| Compound | Space group | Method | Bulk modulus [GPa] |
|---|---|---|---|
| Ta₃CrO₈ | Cm | ML-DFT-r2SCAN | 168 |
| GaZn₂GeSi | Cmmm | ML-DFT-r2SCAN | 71 |
| Sr₃Mg₄ | Cmmm | ML-DFT-r2SCAN | 21.3 |
| LaCuS₂ | P3m1 | ML-DFT-r2SCAN | 72 |